- Ra4Bi2SbS (P2/m): ML-r²SCAN+rVV10 vm 1.67 km s⁻¹
- In3Ge (P-4m2): ML-r2SCAN interband part of Im ε(ω) at a photon energy of 0.75 eV 76
- Li14H12F3NO4 (P-1): ML-r²SCAN+rVV10 shifted to the HSE06 gap ideal solar cell efficiency η (thickness L = 0.5 μm, direct absorption) 0.0 %
- Gd3ZnSn (Pm-3m): ML-r²SCAN+U highest magnetic moment on any atom 7.3 μ_B